# Neural-network predictions (not first-principles results)

Compound & Space group & Method & Remark & Highest optical phonon frequency at Γ [1/cm] \\
\hline
Cu2VO2(AsO4)2 & P21/c & ML-r2SCAN+U & without LO-TO splitting & 981 \\
MgMoScTiO6 & R3 & ML-r2SCAN+U & without LO-TO splitting & 696 \\
ZnNi2F6 & P42/mnm & ML-r2SCAN+U & without LO-TO splitting & 532 \\
LaZnNi4 & F-43m & ML-r²SCAN & without LO-TO splitting & 290 \\
Ba5MnS6 & I-4m2 & ML-r²SCAN & without LO-TO splitting & 263 \\
LiGd4TaMo2O13 & P-1 & ML-B3LYP & without LO-TO splitting & 793 \\
HgSc(CO3)2 & P-1 & ML-r²SCAN & without LO-TO splitting & 1530 \\
CaWO4 (calcium wolframate) & P2/c & ML-r²SCAN & without LO-TO splitting & 919 \\
K3Sr2PaS6 & C2/m & ML-r2SCAN+rVV10 & without LO-TO splitting & 294 \\
Rh6IrCu & P4/mmm & ML-r²SCAN & without LO-TO splitting & 254 \\
Ba3La6Sb4O18 & P-1 & ML-r²SCAN & without LO-TO splitting & 702 \\
Co12Cu3Pd5AuS32 & Pmm2 & ML-r²SCAN & without LO-TO splitting & 426 \\